# Predictions of a model fitted to DFT for known or invented materials

Crystal & Space group & Functional & Predicted VBM–CBM gap [eV] \\
\hline
FeGa2Cd2Te6 & P2/m, #10 & ML-r2SCAN+rVV10 & 0.3 \\